Estimates, from a fitted model

Table. ML-estimated band gap [eV].
Pb0.9Sr0.1Se: 0.43
Mg0.48Ni1.52SiO4: 4.4
Al0.8I3Au0.2: 2.3
BaGeN2: 3.3
barium gallium aluminum arsenide (Ba3Ga0.92Al0.08As3): 0.9
Co3SbS4Br: 1.4
Cr0.02Fe0.98PSe3: 1.3
Ba2.7La0.3Sn0.67Sb2.33Se8: 1.0
calcium zinc nitride (CaZnN3) (Pnma, no. 62): 2.2
rubidium terbium oxide (RbTbO2): 5.0
Yb2Ti2S0.1O6.9: 3.4
indium aluminum selenide (InAlSe3): 2.3
Nb2BBiPbO9: 3.1
neodymium cobalt platinum selenide (Nd2CoPtSe6): 0.61
Na0.04Li4.96NCl2: 3.2
beryllium silicide (Be2Si): 1.1
sodium zinc phosphide (NaZn4P3): 1.4
Bi2Se2.97S0.03: 0.35
Zn15Se19: 2.0
holmium iron chromium oxide (HoFe0.2Cr0.8O3) (Pnma, no. 62): 2.4
CsClCu5P2O10: 2.5
SrHgSiS4: 3.2
Mn2Cu3Bi3Cl3O10: 1.4
Tc0.8Cl0.2Ag4NO4: 2.0
In2AgSbO4 (I-42d): 1.6
indium tin bismuth telluride (In0.46Sn0.54Bi2Te4): 0.25
HfTe0.02Se1.98: 1.2
zinc strontium oxide (Zn0.97Sr0.03O): 3.2
Cs2Sb2Cl6: 2.4
Ca0.99Sr0.01H2O2: 6.6
CH6OGaI3: 3.4
Ta2Tl3Fe3AgSe18: 0.78